# Approximate values from a learned model for known or invented materials (not simulated directly)

orthorhombic Pd<sub>2</sub>N in Pnnm; ML-r2SCAN meta-GGA; ε″ (interband, 1 eV): 26.8
orthorhombic Hf<sub>2</sub>MgAu<sub>3</sub>Ge<sub>3</sub> in Amm2; ML-r2SCAN meta-GGA; ε″ (interband, 1 eV): 26.0
tetragonal MgAlIn in P4<sub>2</sub>/mmc; ML-r2SCAN meta-GGA; ε″ (interband, 1 eV): 52.7
hexagonal ZrMnC in P-62m; ML-r2SCAN meta-GGA; ε″ (interband, 1 eV): 25.8
monoclinic La<sub>6</sub>Ge<sub>2</sub>OS<sub>3</sub> in C2/m; ML-r²SCAN+rVV10; ε″ (interband, 1 eV): 9.0
monoclinic Sr<sub>3</sub>Sn<sub>2</sub> in C2/c; ML-r2SCAN meta-GGA; ε″ (interband, 1 eV): 9.4
rhombohedral Ti<sub>3</sub>In<sub>9</sub>Ni<sub>2</sub>Ge<sub>2</sub>W<sub>3</sub> in R-3; ML-r2SCAN meta-GGA; ε″ (interband, 1 eV): 35.2
monoclinic ScZrS<sub>3</sub> in C2/m; ML-r2SCAN meta-GGA; ε″ (interband, 1 eV): 3.42
La2Rh2Sb in Immm; ML-r2SCAN meta-GGA; ε″ (interband, 1 eV): 19.6
trigonal ordered Ba<sub>0.5</sub>Sr<sub>0.5</sub>AuP in P-3m1; ML-r2SCAN meta-GGA; ε″ (interband, 1 eV): 6.6
monoclinic Ta<sub>3</sub>Ir<sub>4</sub>Zn in P2/m; ML-r2SCAN meta-GGA; ε″ (interband, 1 eV): 20.7
orthorhombic Sc<sub>3</sub>Ir<sub>4</sub>Bi<sub>4</sub> in Immm; ML-r2SCAN meta-GGA; ε″ (interband, 1 eV): 25.9
Sc2Ti2N3 in C2/m; ML-r2SCAN meta-GGA; ε″ (interband, 1 eV): 26.0
tetragonal NiCu<sub>6</sub>Au in P4/mmm; ML-r2SCAN meta-GGA; ε″ (interband, 1 eV): 35.7
cubic SrCu<sub>4</sub>Sn<sub>12</sub> in Im-3; ML-r2SCAN meta-GGA; ε″ (interband, 1 eV): 72
trigonal Y<sub>3</sub>ZrAl<sub>8</sub> in P3m1; ML-r2SCAN meta-GGA; ε″ (interband, 1 eV): 34.2
tetragonal Pd<sub>3</sub>Ni<sub>2</sub> in P4/mmm; ML-r2SCAN meta-GGA; ε″ (interband, 1 eV): 40.3
cubic Ba<sub>2</sub>CaRuZn<sub>6</sub> in Fm-3m; ML-r2SCAN meta-GGA; ε″ (interband, 1 eV): 10.7
orthorhombic Ti<sub>6</sub>Mn<sub>3</sub>Al<sub>4</sub>Ga<sub>2</sub>Fe<sub>3</sub>Ir<sub>6</sub> in Pbcm; ML-r2SCAN meta-GGA; ε″ (interband, 1 eV): 26.5
Mg35Sc32In8Ni5 in Fmm2; ML-r2SCAN meta-GGA; ε″ (interband, 1 eV): 42.7
Ca2IrGaN in P4/mmm; ML-r2SCAN meta-GGA; ε″ (interband, 1 eV): 28.0
orthorhombic LaSiAg in Cmcm; ML-r2SCAN meta-GGA; ε″ (interband, 1 eV): 20.3
rhombohedral Y<sub>2</sub>Sn<sub>5</sub> in R-3m; ML-r2SCAN meta-GGA; ε″ (interband, 1 eV): 55.8
monoclinic U<sub>2</sub>V<sub>8</sub>Ni<sub>3</sub>P<sub>18</sub>Ir in Cm; ML-r2SCAN meta-GGA; ε″ (interband, 1 eV): 31.8
monoclinic AlPd<sub>4</sub>Pt<sub>3</sub> in C2/m; ML-r2SCAN meta-GGA; ε″ (interband, 1 eV): 57
orthorhombic TiIr<sub>5</sub>Ga<sub>2</sub> in Pmmm; ML-r2SCAN meta-GGA; ε″ (interband, 1 eV): 32.9
cubic NdIrSbS in P-43n; ML-r2SCAN meta-GGA; ε″ (interband, 1 eV): 9.8
monoclinic Mg<sub>11</sub>Sc<sub>2</sub>InN<sub>9</sub> in Cm; ML-r2SCAN meta-GGA; ε″ (interband, 1 eV): 3.10
hexagonal Zr<sub>2</sub>Pd<sub>3</sub>Pt in P6<sub>3</sub>/mmc; ML-r2SCAN meta-GGA; ε″ (interband, 1 eV): 38.2
cubic Ca<sub>6</sub>Ag<sub>23</sub>Sn in Fm-3m; ML-r2SCAN meta-GGA; ε″ (interband, 1 eV): 45.1
tetragonal SrAgGa<sub>6</sub> in P4/mmm; ML-r2SCAN meta-GGA; ε″ (interband, 1 eV): 32.9
CaYMn4Ag4 in Pmmm; ML-r2SCAN meta-GGA; ε″ (interband, 1 eV): 31.6